ML-DD-RSH-CAM gives a $\mathrm{Cl_{Se}}$ center in Ba$_{2}$Si$_{4}$Se$_{13}$ in P$\bar{1}$ (remark: further charges may be stable) a transition level above valence band (+1/0) of 1.4 eV.